Compound; Symmetry; System; Functional; Remark; Transition level above valence band (0/-1) [eV]
BaY2Si2O7F2; P-1, no. 2; C on the O site; ML-HSE06; further charges may be stable; 3.42
BaHfF6; Cmme, no. 67; S on the F site; ML-HSE06; further charges may be stable; 4.82
CaSiP2; Pna21, no. 33; P monovacancy; ML-HSE06; further charges may be stable; 1.36
HgIn4P4S; R3m, no. 160; N on the P site; ML-HSE06; further charges may be stable; 1.32
Y2(CO2)3; C2/m, no. 12; O interstitial; ML-r²SCAN with HSE06 band edges; further charges may be stable; 2.07
shandite-type Co3InSnS2; -; In monovacancy; ML-r²SCAN with HSE06 band edges; further charges may be stable; 0.23
Hf2ON2; I4/mmm; Nb on Hf's site; ML-HSE06; further charges may be stable; 3.06
Y3AlPo6; Cmc21, no. 36; Y monovacancy; ML-r²SCAN with HSE06 band edges; further charges may be stable; 0.17